Surrogate-model predictions for real and hypothetical materials:

Crystal  Symmetry  System  Functional  Remark  Result
BaGa(BO3)F2  P6_3/m  K-for-Ba substitution, at the defect's most favorable μ limit  ML-r2SCAN with HSE06 band edges  further charges may be stable  defect formation enthalpy with the Fermi energy at midgap -0.10 eV
SrBaSi (strontium barium silicide)  Pnma  Ba-on-Sr antisite defect, at the defect's most favorable μ limit  ML-r2SCAN with HSE06 band edges  further charges may be stable  defect formation enthalpy with the Fermi energy at midgap 0.09 eV
Sn8Se7S  P-1  S on Sn's site, in the growth that favours it most  ML-r2SCAN+rVV10 with HSE06 band edges  further charges may be stable  defect formation enthalpy with the Fermi energy at midgap 1.82 eV
BaPdTe (barium palladium telluride)  I4_1md  F-for-Te substitution, at the defect's most favorable μ limit  ML-r2SCAN+rVV10 with HSE06 band edges  further charges may be stable  defect formation enthalpy with the Fermi energy at midgap 2.54 eV
La9TiCu3Ge2Te21  P212121  La on Cu's site, in the growth that favours it most  ML-r2SCAN with HSE06 band edges  further charges may be stable  defect formation enthalpy with the Fermi energy at midgap 2.28 eV
La2ZnPtS6  P21/c  Pt on Zn's site, in the growth that favours it most  ML-r2SCAN with HSE06 band edges  further charges may be stable  defect formation enthalpy with the Fermi energy at midgap 0.54 eV
ordered Ga0.75Al0.25N  Pm  Be-for-Al substitution  an ML model of the study of a defect (r2SCAN, against HSE06's band edges, with one trapped carrier's self-interaction removed)  further charges may be stable  E_form (mid-gap Fermi level, growth conditions favoring the defect) 1.22 eV
LiAlTeSe  I2_12_12_1  H interstitial  an ML model of the study of a defect (r2SCAN+rVV10, against HSE06's band edges)  further charges may be stable  E_form (mid-gap Fermi level, growth conditions favoring the defect) 1.78 eV
ordered Mg0.75Zn0.25O  Pm-3m  Fe-for-Zn substitution, at the defect's most favorable μ limit  ML-r2SCAN with HSE06 band edges  further charges may be stable  defect formation enthalpy with the Fermi energy at midgap -0.02 eV
MgSnAs2 (magnesium tin arsenide)  I-42d  Na-for-Mg substitution, at the defect's most favorable μ limit  ML-r2SCAN+rVV10 with HSE06 band edges  further charges may be stable  defect formation enthalpy with the Fermi energy at midgap 1.25 eV
CaMgGe2O6  C2/c  Tc on Ca's site, in the growth that favours it most  ML-r2SCAN with HSE06 band edges  further charges may be stable  defect formation enthalpy with the Fermi energy at midgap 0.22 eV
KIn3S5  C2/m  In vacancy, in the growth that favours it most  ML-r2SCAN+rVV10 with HSE06 band edges  further charges may be stable  defect formation enthalpy with the Fermi energy at midgap 1.61 eV
AuGeAs  C2  Se on As's site, in the growth that favours it most  ML-r2SCAN with HSE06 band edges  further charges may be stable  defect formation enthalpy with the Fermi energy at midgap 0.38 eV
SnMn7Te8  R3m  Nd on Sn's site, in the growth that favours it most  ML-r2SCAN+rVV10 with HSE06 band edges  further charges may be stable  defect formation enthalpy with the Fermi energy at midgap 0.98 eV
cadmium chromium selenide  C2/m  In-for-Cd substitution, at the defect's most favorable μ limit  ML-r2SCAN+rVV10 with HSE06 band edges  further charges may be stable  defect formation enthalpy with the Fermi energy at midgap 0.32 eV
La2SeO6  P2_12_12_1  C-for-O substitution, at the defect's most favorable μ limit  ML-r2SCAN with HSE06 band edges  further charges may be stable  defect formation enthalpy with the Fermi energy at midgap 5.88 eV
Ag2TeCl6  P-31m  Ag self-interstitial, at the defect's most favorable μ limit  ML-r2SCAN+rVV10 with HSE06 band edges  further charges may be stable  defect formation enthalpy with the Fermi energy at midgap 0.56 eV
BaGeSe3  P21/c  Ba vacancy, in the growth that favours it most  ML-r2SCAN+rVV10 with HSE06 band edges  further charges may be stable  defect formation enthalpy with the Fermi energy at midgap 0.83 eV
BiLa(BO3)2  R-3  Bi-on-La antisite defect, at the defect's most favorable μ limit  ML-r2SCAN with HSE06 band edges  further charges may be stable  defect formation enthalpy with the Fermi energy at midgap 0.05 eV
Ca4Bi2O (calcium bismuth oxide)  I4/mmm  Ge-for-O substitution  an ML model of the study of a defect (r2SCAN+rVV10, against HSE06's band edges)  further charges may be stable  E_form (mid-gap Fermi level, growth conditions favoring the defect) 2.97 eV
BeZn3Se4 (beryllium zinc selenide)  P-43m  Cl-for-Se substitution, at the defect's most favorable μ limit  ML-r2SCAN with HSE06 band edges  further charges may be stable  defect formation enthalpy with the Fermi energy at midgap 0.62 eV
Mg2SnSiAs4  I-4  Nb on Si's site, in the growth that favours it most  ML-r2SCAN+rVV10 with HSE06 band edges  further charges may be stable  defect formation enthalpy with the Fermi energy at midgap 2.14 eV
lutetium orthovanadate  I4_1/a  Mg-for-Lu substitution, at the defect's most favorable μ limit  ML-r2SCAN with HSE06 band edges  further charges may be stable  defect formation enthalpy with the Fermi energy at midgap 1.08 eV
barium germanate  C2/c  N-for-O substitution, at the defect's most favorable μ limit  ML-r2SCAN with HSE06 band edges  further charges may be stable  defect formation enthalpy with the Fermi energy at midgap 2.46 eV
LiNbO2  R3m  Cl on O's site, in the growth that favours it most  ML-r2SCAN with HSE06 band edges  further charges may be stable  defect formation enthalpy with the Fermi energy at midgap 3.38 eV
ZnBe3Se4  I-42m  interstitial H  an ML model of the study of a defect (r2SCAN+rVV10, against HSE06's band edges)  further charges may be stable  E_form (mid-gap Fermi level, growth conditions favoring the defect) 2.26 eV
cadmium diarsenide  I4_122  O-for-As substitution, at the defect's most favorable μ limit  ML-r2SCAN+rVV10 with HSE06 band edges  further charges may be stable  defect formation enthalpy with the Fermi energy at midgap 1.63 eV
CaCo2O4  Pnma  Fe on Co's site, in the growth that favours it most  ML-r2SCAN with HSE06 band edges  further charges may be stable  defect formation enthalpy with the Fermi energy at midgap 0.75 eV
Cu2ZnSiTe2Se2  C2  F-for-Se substitution  an ML model of the study of a defect (r2SCAN, against HSE06's band edges)  further charges may be stable  E_form (mid-gap Fermi level, growth conditions favoring the defect) 1.93 eV
tin(IV) iodide  P2_1/c  Te-for-I substitution  an ML model of the study of a defect (r2SCAN+rVV10, against HSE06's band edges)  further charges may be stable  E_form (mid-gap Fermi level, growth conditions favoring the defect) 1.18 eV
Cu2Ga2SeS3  C2  P on S's site, in the growth that favours it most  ML-r2SCAN with HSE06 band edges  further charges may be stable  defect formation enthalpy with the Fermi energy at midgap 0.51 eV
B5As3Se3  Pmm2  Se vacancy, in the growth that favours it most  ML-r2SCAN with HSE06 band edges  further charges may be stable  defect formation enthalpy with the Fermi energy at midgap 3.29 eV